Formula; Space group; Theory; Result
PdZn2(SnO4)2; P-1; ML-r²SCAN; bulk modulus 143 GPa
Y9AlGa2Te6S9; Cm; ML-r2SCAN+rVV10; ΔEf -1.83 eV atom⁻¹